According to an ML model of the study of adsorption in HSE06+D4 (starting from r2SCAN's structures), a (110) slab of HfSbV2 (space group I-4) has a H* adsorption energy ΔE_ads (hybrid DFT, HSE06+D4) of -1.33 eV.

At the ML-DFT-r2SCAN level, a (11-20) slab of Au2SnZn3 (space group R32) shows a r2SCAN E_ad(COOH) of -0.67 eV.

According to ML-RPBE, a (20-1) slab of Au2Cu2Mg (space group C2/m) has an E_ad of H using RPBE of 0.11 eV.

According to ML-RPBE, a (001) slab of PtY3 (space group Pnma) has an E_ad of O using RPBE of -3.49 eV.